These notes report only estimates from a machine-learned model of what the named methods would give, not calculations or measurements. Some random noise has been added.

For the interface between CuPd(110) and La₂SiO₅(1̄01) (X1 oxyorthosilicate structure) containing 2.8e14 atoms/cm² of C (remark: not checked against measurements), ML-r2SCAN meta-GGA gives the work of separation (relaxed, with the impurity staying on whichever surface gives the lower energy) as about 0.9 J/m2.
In ML-r2SCAN meta-GGA, the interfacial dopant segregation energy associated with the Cu_i defect located at the Si(111)/CrGe boundary (remark: an idealized interface) is -0.4 eV.
The ML-HSE06 hybrid DFT value of the association energy (isolated defects minus complex) for neutral pair from neutral constituents for Sb on S's site next to interstitial Li in zinc-blende ZnS (F-43m) is 2.8 eV.
The ML-r2SCAN meta-GGA result for the best-site segregation energy (interface minus semiconductor interior) of the Sn-on-Ge substitution at the interface of Ge(001) with an overlayer of Sb (remark: an idealized interface) is -0.3 eV.
Our ML-HSE06 hybrid DFT estimate of the binding energy (neutral pair from neutral constituents, positive = bound) for interstitial B next to interstitial Na in wurtzite ZnO (P63mc) is 0.3 eV.
Modelling the In(101)/C-terminated W₂C(110) (ζ-Fe2N structure) interface with 2.5e14 atoms/cm² of F (remark: this method has passed no lab check, and failed one on pairs that react) with ML-r2SCAN+rVV10, one finds that the relaxed separation energy per unit area is about 1.2 J/m2.
For the relaxed separation work for the Pt(001)/TiO₂(100) (rutile structure) junction incorporating 11.1 atoms/nm² of Zr (remark: this method failed a lab check: a work of adhesion's change between two substrates), the ML-r2SCAN+rVV10 value is 1.79 J/m2.
As for B on Ge's site next to Hf on Ge's site in diamond-cubic Ge (Fd-3m), the binding energy (positive if they attract) (between neutral defects) with ML-HSE06 hybrid DFT comes out at 0.61 eV.
The value we adopt for the ML-r2SCAN meta-GGA relaxed interfacial work of separation of YF₃(111) (β-YF3 structure) coated with Ir(111), with F impurities at 4.2e14 cm⁻² at the boundary (remark: not checked against measurements) is 0.9 J/m2.
The ML-r2SCAN meta-GGA data give the segregation energy (best interface site versus semiconductor bulk, negative values favour pile-up) for Zr at an interstitial site at the junction of Os and Ge(111) (remark: an idealized interface) as -2.8 eV.
With exchange and correlation described by ML-r2SCAN meta-GGA, the interfacial segregation energy for Al at an interstitial site at the buried interface of YIn (relaxed from COD 1539397)-covered Ge(110) (remark: an idealized interface) is about -2.67 eV.
For the Eb for neutral pair from neutral constituents (> 0 is attractive) for Cr on Ge's site next to interstitial Au in diamond-cubic Ge (Fd-3m), the ML-HSE06 hybrid DFT value is 1.3 eV.
